# Approximate values from a learned model

When LuZnGaO₄ in P2₁/m (temperature: 300) is calculated with ML-r2SCAN, the mean lattice thermal conductivity with one isotope of each element at 300 K by the Boltzmann equation in r2SCAN is 7.4 W/(m K). We ran ML-r2SCAN on NbFeBeAl in F4̄3m (calculated at 300 K) and found that its isotopically pure lattice thermal conductivity is 30.8 W/(m K). When LuHgAsTe in P3m1 (temperature: 300) is calculated with ML-r2SCAN, the mean lattice thermal conductivity with one isotope of each element at 300 K by the Boltzmann equation in r2SCAN is 1.08 W/(m K). When BaYAgTe2Se in Cmcm (at 300 K) is calculated with ML-r2SCAN+rVV10, the isotopically pure lattice thermal conductivity is 1.89 W/(m K). We ran ML-r2SCAN on BeGa₂SiAs₄ in I4̄ (temperature: 300) and found that its mean lattice thermal conductivity with one isotope of each element at 300 K by the Boltzmann equation in r2SCAN is 48 W/(m K). We ran ML-r2SCAN+rVV10 on CeAg₂S₃ in Cmmm (calculated at 300 K) and found that its isotopically pure lattice thermal conductivity is 0.99 W/(m K). We ran ML-r2SCAN+rVV10 on MnPS₃ (manganese phosphorus trisulfide) in C2/m (calculated at 300 K) and found that its isotopically pure lattice thermal conductivity is 5.4 W/(m K). We ran ML-r2SCAN+rVV10 on SrGeSe2 in Pmc21 and found that its mean lattice thermal conductivity with one isotope of each element at 300 K by the Boltzmann equation in r2SCAN is 2.22 W/(m K).